Machine-learning estimates, not calculations

4H-SiC (space group P63mc), In on C's site next to Mg on Si's site by surrogate hybrid DFT (HSE06) (remark: shallow levels aren't counted) → transition level ε(+/0) measured from the VBM 0.98 eV
gallium nitride, Fe substituting for Ga neighboring Mn substituting for Ga (Fe_Ga–Mn_Ga) by ML-predicted hybrid DFT (HSE06) (remark: shallow levels aren't counted) → transition level ε(+/0) measured from the VBM 0.92 eV
quartz-type germanium dioxide, As substituting for O neighboring Nb substituting for Ge (As_O–Nb_Ge) by surrogate hybrid DFT (HSE06) (remark: shallow levels aren't counted) → transition level ε(0/−) measured from the VBM 5.33 eV
cadmium telluride, Mo substituting for Cd neighboring a vacancy on the Cd sublattice (Mo_Cd–V_Cd) by ML-predicted hybrid DFT (HSE06) → binding energy ((Mo_Cd-V_Cd)^- from Mo_Cd^+ + V_Cd^2-, positive = bound) 0.61 eV
zinc oxide, Ni diffusing interstitially, neutral charge state by ML-hybrid DFT (HSE06) → migration barrier 0.71 eV
2H-MoS2 (space group P63/mmc), Ba on Mo's site next to Sn on Mo's site by ML-estimated hybrid DFT (HSE06) → binding energy (Fermi level in the middle of the gap, positive = bound) 0.49 eV
β-silicon nitride, Zr substituting for Si neighboring an interstitial Be atom (Zr_Si–Be_i) by ML-estimated hybrid DFT (HSE06) → binding energy (neutral defects, positive = bound) 1.25 eV
HfZrO4 (space group Pc), Ga on Hf's site next to Sb on Zr's site, an ordered alloy by estimated hybrid DFT (HSE06) (remark: shallow levels aren't counted) → transition level ε(2+/+) measured from the VBM 0.45 eV
gallium phosphide, Hf substituting for Ga neighboring Mn substituting for Ga (Hf_Ga–Mn_Ga) by ML-estimated hybrid DFT (HSE06) → binding energy ((Hf_Ga-Mn_Ga)^- from Hf_Ga^+ + Mn_Ga^2-, positive = bound) 0.84 eV
cubic Y2O3 (space group Ia-3), C on O's site next to Na on Y's site by ML-estimated hybrid DFT (HSE06) (remark: shallow levels aren't counted) → transition level ε(2+/0) measured from the VBM 3.47 eV
aluminum nitride, As substituting for N neighboring Ge substituting for Al (As_N–Ge_Al) by ML-predicted hybrid DFT (HSE06) (remark: shallow levels aren't counted) → transition level ε(3+/2+) measured from the VBM 0.04 eV
zinc telluride, F substituting for Te neighboring an interstitial H atom (F_Te–H_i) by ML-predicted hybrid DFT (HSE06) (remark: shallow levels aren't counted) → transition level ε(0/2−) measured from the VBM 2.03 eV